Surrogate-model predictions for known or invented materials (not first-principles results).

Compound, Space group, System, Theory, Remark, Result
amorphous Si0.45La0.33P0.22O1.945, -, -, ML-r2SCAN with HSE06's shift, a learned potential made the glass; this method failed a lab check, predicted optical gap E_opt from Tauc extrapolation 6.68 eV
Cs2AuPO4, "Cc, no. 9", point defect P_Cs, ML-DD-RSH-CAM, further charges may be stable, trap level E_t − E_v (+/0) 2.93 eV
AlN(000-1)–OsB2 interface, -, -, ML-r2SCAN, -, energy per unit interface area 2.35 J/m2
RbNaPbO3, "P21/m, no. 11", at 300 K, ML-r2SCAN, -, lattice contribution to thermal conductivity in the isotopically pure limit 2.49 W/mK
Mn5Sn3Ge2F20, "P-1, no. 2", -, ML-optB86b-vdW, -, predicted bandgap energy 2.65 eV
GeCN2, "R-3m, no. 166", -, ML-r2SCAN+rVV10, -, K_0 106 GPa
Nb6B2P4W3, "P1, no. 1", -, ML-r2SCAN, -, bare plasma frequency ω_pl 3.20 eV
β-(In0.125Ga0.875)2O3–β-AlGaO3 heterointerface on β-Al0.75Ga1.25O3(−201), -, -, an ML model of a dielectric-dependent hybrid + SOC, this method failed a lab check, barrier height for holes going from β-In0.25Ga1.75O3 to β-AlGaO3 0.40 eV
BaLaNbO5, "P63/mmc, no. 194", point defect O_i, ML-HSE06, further charges may be stable, trap level E_t − E_v (+/0) 0.85 eV
Mn3Ni24Ge5, "R3m, no. 160", -, ML-r2SCAN, -, predicted bandgap energy 0.00 eV
silver (Ag), "P6/mmm, no. 191", dilute Ru dopant, ML-r2SCAN, -, enthalpy of dissolution of the solute from its elemental form 1.99 eV
NbVSi, P4/nmm, (001) surface, ML-RPBE, -, E_ad of H using RPBE -0.39 eV